Estimates, from a fitted model

For each compound: ML-estimated Debye temperature [K]; ML-estimated linear thermal expansion coefficient [10⁻⁶ K⁻¹]; ML-estimated heat conductivity [W/mK]; ML-estimated melting temperature T_m [K]; ML-estimated formation enthalpy [eV/atom]
Nb1 Pr1 Ta1 Ti1 V1: 200, 7.2, 7.4, 1457, -0.01
TlTe3N3O: 140, 21, 1.2, 584, 0.20
C1 Se1 Ti2: 620, 10, 21, 2540, -1.2
Hg3 O6 Ta1 [P2_1/c, No. 14]: 200, 10, 1.9, 1122, -1.4
BaCu2As1.62Sb0.38: 230, 18, 10, 1253, -0.60
Hf5Ti2Si4Mo3C: 370, 7.6, 11, 2246, -0.74
Eu1 In1 Si3: 290, 12, 10, 1167, -0.37
Y6OsO12: 470, 7.9, 3.2, 2228, -3.4